Machine-learning estimates, not calculations

film of Pd20Te7(11-20) on Tc(0001); ML-r²SCAN+rVV10; interface separation energy 3.58 J m⁻²
film of SrAg5(0001) on YSe(100); ML-r²SCAN+rVV10; interface separation energy 1.11 J m⁻²